Surrogate-model predictions for known or invented materials (not simulated directly)

largely disordered LuPt in contact with a-HfO2, interfacial oxygen 2 nm⁻²
functional: ML-r2SCAN meta-GGA
remark: a learned potential made the glass; this method failed a lab check
effective metal work function: 3.56 eV